Learned estimates of DFT results for known or invented materials

ML-r2SCAN+rVV10 with HSE06 band edges run on Zn(0001)/HfSiO4(100) (zircon type) interface finished: n-type barrier height = 2.09 eV
ML-r2SCAN+rVV10 with HSE06 band edges run on Nb(110)/Ga2O3(11−20) (corundum structure) interface finished: n-type barrier height = 0.30 eV
ML-r2SCAN+rVV10 with HSE06 band edges run on Fe(110) on C(111) (diamond structure) finished: n-type barrier height = 3.90 eV
ML-r2SCAN+rVV10 with HSE06 band edges run on Pt3Sn(111)/YVO4(110) (zircon type) interface finished: n-type barrier height = 0.61 eV